{"formula": "rhombohedral PtLa8P3Se4", "sg": "R-3m", "xc": "ML-r2SCAN+rVV10", "cohesive energy Ec including the spin-orbit interaction [eV atom⁻¹]": 5.8}
{"formula": "Ir5Sn4Ga4", "sg": "I4/m", "xc": "ML-r²SCAN", "cohesive energy Ec including the spin-orbit interaction [eV atom⁻¹]": 4.5}
{"formula": "monoclinic HgHTe", "sg": "C2/m", "xc": "ML-r2SCAN+rVV10", "cohesive energy Ec including the spin-orbit interaction [eV atom⁻¹]": 1.9}
{"formula": "rhombohedral WNb2Sr4O12", "sg": "R3m", "xc": "ML-r²SCAN", "cohesive energy Ec including the spin-orbit interaction [eV atom⁻¹]": 6.4}
{"formula": "rhombohedral AgSbBr6", "sg": "R-3", "xc": "ML-r²SCAN", "cohesive energy Ec including the spin-orbit interaction [eV atom⁻¹]": 2.1}
{"formula": "tetragonal AlNiLi6", "sg": "P4/mmm", "xc": "ML-r²SCAN", "cohesive energy Ec including the spin-orbit interaction [eV atom⁻¹]": 2.2}
{"formula": "tetragonal NiMg3Sr2Ge4", "sg": "P-4m2", "xc": "ML-r²SCAN", "cohesive energy Ec including the spin-orbit interaction [eV atom⁻¹]": 3.3}
{"formula": "triclinic C20H15At2NO", "sg": "P-1", "xc": "ML-r2SCAN+rVV10", "cohesive energy Ec including the spin-orbit interaction [eV atom⁻¹]": 5.1}